Machine-learning estimates, not calculations

Calculations on interstitial Be next to interstitial Li in ZrSiO4 [I41/amd] with estimated HSE06 yield a neutral-state association energy of 0.55 eV.
Calculations on Be replacing an Al atom next to Zr substituting for Al in α-Al2O3 with ML-estimated HSE06 (remark: shallow levels aren't counted) yield a transition level below conduction band (-1/-2) of 0.33 eV.
With estimated r2SCAN, we obtain for Ru on the N site paired with a N vacancy in TaN (WC-type) a kinetic barrier to long-range diffusion of 4.98 eV.
With ML-predicted HSE06, we obtain for Ti migration by the interstitial mechanism in C [Fd-3m] (diamond-cubic, charge +1) a rate-limiting migration barrier of 1.85 eV.
Calculations on P at a Si site paired with Sn at a Si site in β-Si3N4 with ML-HSE06 (remark: shallow levels aren't counted) yield a ε(-3/-5) − E_V of 5.63 eV.
Calculations on the Cl_Se-Sn_Zn pair in zinc-blende ZnSe with ML-predicted HSE06 yield a binding energy (positive if they attract) (between neutral defects) of 0.66 eV.
Calculations on Ge occupying one Si site with Na substituting for Si as its nearest neighbour in alpha-quartz SiO2 [P3221] with ML-predicted HSE06 yield an energy gain upon Ge_Si(0) + Na_Si(+2) → Ge_Si–Na_Si(+2) of 0.44 eV.
Calculations on the C_O-F_i pair in rock-salt MgO with ML-HSE06 yield a binding energy (positive if they attract) (C_O(+2) + F_i(-1) → C_O–F_i(+1)) of 3.05 eV.
With ML-predicted HSE06, we obtain for F occupying one Te site immediately neighbouring a single Mo atom replacing Zn in zinc-blende ZnTe a pair binding energy (F_Te(+1) + Mo_Zn(0) → F_Te–Mo_Zn(+1)) of 0.46 eV.
With ML-predicted HSE06, we obtain for the Mn_i defect with Ge on the Ga sublattice as its nearest neighbour in α-GaN (remark: shallow levels aren't counted) a transition level above valence band (+4/+3) of 0.05 eV.
Calculations on the Ag_Si-Sn_Si complex in silicon with ML-HSE06 yield a binding energy with the Fermi level at mid-gap of 0.29 eV.
Calculations on La at an In site next to N substituting for O in bixbyite In2O3 with ML-HSE06 (remark: shallow levels aren't counted) yield a +3/+2 level, VBM-referenced of 1.14 eV.
Calculations on the 1NN complex of Mo substituting for Hf with the Mg-on-Hf substitution in polar orthorhombic HfO2 with estimated HSE06 yield an energy gain upon Mg_Hf(-2) + Mo_Hf(0) → Mg_Hf–Mo_Hf(-2) of 0.09 eV.
Calculations on Al on W's site next to interstitial H in bulk 2H-WS2 with surrogate HSE06 (remark: shallow levels aren't counted) yield a transition level below conduction band (-1/-2) of 1.1 eV.
Calculations on Cd-site Ge with an adjacent Cd vacancy carrying total charge 0 in zinc-blende CdTe with ML-predicted HSE06 yield a migration enthalpy of 1.94 eV.
With estimated HSE06, we obtain for an I atom occupying a Si site next to P substituting for Si in 4H-SiC (remark: shallow levels aren't counted) a E_C − ε(+2/+1) of 1.12 eV.